ML-r²SCAN+U predicts that Cu2O10Ti2V (P2_1/c) has a T_D of 537 K. ML-r²SCAN+U predicts that B3Co2LuO12Y2 (R-3m) has a T_D of 632 K.